Machine-learning estimates, not calculations

[estimated HSE06] 4H-SiC (space group P63mc), complex of Al replacing a Si atom and an Al_Si substitution: complex binding energy, Al_Si(-1) + Al_Si(0) → Al_Si–Al_Si(-1) = 0.15 eV
[ML-HSE06] HfO2 (space group Pca21), Fe migration by the interstitial mechanism, polar orthorhombic, charge 0: migration energy = 1.81 eV
[estimated HSE06] bixbyite In2O3, O vacancy next to interstitial Cr (remark: shallow levels aren't counted): +5/+4 charge-state transition energy above the VBM = 0.82 eV
[estimated HSE06] wurtzite GaN, nearest-neighbour configuration of Zn occupying one Ga site and Na substituting for Ga (remark: shallow levels aren't counted): transition level above valence band (0/-1) = 0.83 eV
[ML-estimated HSE06] diamond, nearest-neighbor pair of interstitial F and Al substituting for C (remark: shallow levels aren't counted): 0/-1 ionization level above the VBM = 1.68 eV
[ML-predicted HSE06] baddeleyite (ZrO2), complex of C in place of one Zr atom and an O atom at an interstitial site: stabilization energy of the pair in C_Zr(-4) + O_i(-2) → C_Zr–O_i(-6) = -0.47 eV
[ML-predicted HSE06] alpha-Al2O3, one Zn atom in place of a host Al atom directly beside W substituting for Al: binding energy of the complex formed via W_Al(+3) + Zn_Al(-1) → W_Al–Zn_Al(+2) = 1.44 eV
[estimated HSE06] zinc-blende BN, C_N-Mn_B pair (remark: shallow levels aren't counted): -1/-2 charge-state transition energy above the VBM = 4.58 eV
[surrogate HSE06] rutile SnO2 (space group P42/mnm), 1NN complex of one Be atom in an interstitial position with the Sr_Sn substitutional defect: binding energy (positive if they attract) (between neutral defects) = 5.95 eV
[surrogate HSE06] wurtzite AlN, Mn on Al's site next to Zr on Al's site: binding energy (positive if they attract) (between neutral defects) = 3.06 eV
[ML-HSE06] zinc-blende GaAs (space group F-43m), phosphorus replacing a gallium atom paired with a nitrogen interstitial: fixed-charge binding energy (q = +1) = 1.52 eV
[ML-predicted HSE06] β-Ga2O3, complex of the N_O substitutional defect and Sn occupying one Ga site at nearest-neighbour separation (remark: shallow levels aren't counted): energy of the +2/+1 transition above the valence band top = 1.1 eV
[ML-predicted HSE06] silicon, complex of an As atom occupying a Si site and a Fe atom at an interstitial site: binding energy (positive if they attract) (Fermi level at the conduction band's bottom) = 0.09 eV
[ML-HSE06] beta-Si3N4, Br on N's site next to Zr on Si's site: association energy for Br_N(+1) + Zr_Si(0) → Br_N–Zr_Si(+1) = 1.12 eV
[estimated HSE06] cubic Y2O3, S substituting for O immediately neighbouring one Cu atom in an interstitial position: binding energy of the pair in charge state +4 = -0.79 eV
[ML-predicted HSE06] orthorhombic Si2N2O, complex of substitutional O on the Si site and the O interstitial at nearest-neighbour separation (remark: shallow levels aren't counted): -2/-4 level relative to the VBM = 5.6 eV
[ML-r2SCAN] ZnSe, C interstitial [0], zinc-blende: long-range migration barrier = 0.91 eV
[ML-estimated HSE06] rhombohedral LaAlO3 (space group R-3c), Be_i-Li_i pair: binding energy evaluated at the conduction band's bottom = 0.34 eV
[ML-estimated r2SCAN] Hf0.5Zr0.5O2 in hafnia's polar orthorhombic form, with Hf and Zr in alternate (001) planes, Mn in interstitial configuration [+3]: energy barrier for diffusion (excluding formation) = 2.18 eV
[surrogate HSE06] quartz (SiO2) (space group P3221), Cr_i-Na_i complex: binding energy of the complex formed via Cr_i(-1) + Na_i(+1) → Cr_i–Na_i(0) = 1.9 eV
[ML-HSE06] InGaZnO4 (space group P2/m), S on the O site next to a H atom at an interstitial site, an ordered alloy: binding energy associated with S_O(0) + H_i(+1) → S_O–H_i(+1) = 0.15 eV
[ML-HSE06] hafnon (HfSiO4), nitrogen in place of one oxygen atom paired with sodium in place of one hafnium atom: pair binding energy (N_O(-1) + Na_Hf(-3) → N_O–Na_Hf(-4)) = -1.57 eV
[ML-predicted HSE06] zinc-blende InP, F on the P site next to a vacancy on the In site: binding energy (positive if they attract) (F_P(+2) + v_In(-2) → F_P–v_In(0)) = 2.58 eV
[ML-estimated HSE06] 2H-WSe2, Hf atom occupying a W site paired with an extra, interstitial Li atom: energy released by the reaction Hf_W(-2) + Li_i(+1) → Hf_W–Li_i(-1) = 0.88 eV